Estimates, from a fitted model

One useful number: Ba4Ho2SeS6 has an ML-estimated bulk modulus of 70 gigapascals.
Slide 4: RbNb15Bi12Mo6Os4 at a glance
ML-estimated bulk modulus: 139 GPa